Zr5Si3 on diamond(001)
functional: ML-r2SCAN with HSE06 band edges
remark: this method failed a lab check
n-type SBH: 4.0 eV

ScCu2Ga on BeTe(001)
functional: ML-r2SCAN with HSE06 band edges
remark: this method failed a lab check
n-type SBH: 1.4 eV

YGa2 contact to Ga2AsP (001)
functional: ML-r2SCAN with HSE06 band edges
remark: this method failed a lab check
n-type SBH: 0.9 eV

VN on GaN(10-10)
functional: ML-r2SCAN with HSE06 band edges
remark: this method failed a lab check
n-type SBH: 0.9 eV

VAu2 on InP(110)
functional: ML-r2SCAN with HSE06 band edges
remark: this method failed a lab check
n-type SBH: 0.4 eV

MgGa2 contact to Si (110), with Te segregated at the interface
functional: ML-r2SCAN with HSE06 band edges
remark: this method failed a lab check
n-type SBH: 0.4 eV

ZrRuSi contact to GaN (0001)
functional: ML-r2SCAN with HSE06 band edges
remark: this method failed a lab check
n-type SBH: 0.8 eV

Mg2Y contact to InAlP2 (001)
functional: ML-r2SCAN with HSE06 band edges
remark: this method failed a lab check
n-type SBH: 0.8 eV

Ni5Ga3 contact to InAlAs2 (110)
functional: ML-r2SCAN with HSE06 band edges
remark: this method failed a lab check
n-type SBH: 0.5 eV

RuO2 contact to AlN (0001)
functional: ML-r2SCAN with HSE06 band edges
remark: this method failed a lab check
n-type SBH: 3.9 eV

YZn3 on Ge(110)
functional: ML-r2SCAN with HSE06 band edges
remark: this method failed a lab check
n-type SBH: 0.4 eV

HfRu on BAs(001)
functional: ML-r2SCAN with HSE06 band edges
remark: this method failed a lab check
n-type SBH: 1.2 eV